* amorphous As74Hf14Zn12 oxide: ML-r2SCAN (remark: a learned potential made the glass) static relative permittivity ε$_{r}$ 9.6
* K2PtCl4 (space group P4/mmm), (100) surface, from the bulk band edges: ML-r2SCAN+rVV10 ionization potential 4.36 eV